Surrogate-model predictions

compound & functional & remark & work of separation [J/m²] \\
\hline
Mo$_{3}$Ga(110) [Pm-3n]/Al(110) [Fm-3m] & surrogate r²SCAN+rVV10 & - & 4.66 \\
P6/mmm YCu5(10-10) on P-6m2 TaN(10-10) & surrogate r²SCAN+rVV10 & - & 2.54 \\
Ru$_{2}$Si(001) [Pnma]/VB$_{2}$(10-12) [P6/mmm] & surrogate r²SCAN+rVV10 & - & 4.6 \\
CuSe$_{2}$(010) [Pnnm]/OsP$_{2}$(010) [Pnnm] & surrogate r²SCAN+rVV10 & this method failed a lab check: work of separation & 1.65 \\
Ag(110) [Fm-3m]/ScRh$_{3}$(100) [Pm-3m] & surrogate r²SCAN+rVV10 & - & 3.14 \\
In(101) [I4/mmm]/HfTe$_{2}$(0001) [P-3m1] & surrogate r²SCAN+rVV10 & - & 0.45 \\
BaSb$_{2}$O$_{6}$(11-20) [P-31m]/LiRhO$_{2}$(10-14) [R-3m] & surrogate r²SCAN+rVV10 & - & 2.06 \\
Co$_{2}$MnSi(110) [Fm-3m]/KHoS$_{2}$(10-14) [R-3m] & surrogate r²SCAN+rVV10 & this method failed a lab check: work of separation & 1.21 \\